A fitted model's guesses for possibly hypothetical materials (not simulated directly):

With ML-r²SCAN, we obtain for lanthanum copper nitride (LaCu$_2$N$_2$) in No. 195 an average elastic wave velocity v$_m$ of 2.7 km s⁻¹.
Calculations on Mo on Ga's site in GaNbO4 in Pnc2 (in the growth that favours it most) with ML-r²SCAN with HSE06 band edges (remark: further charges may be stable) yield a formation energy in the +2 charge state with the Fermi level at the valence band maximum of -5.4 eV.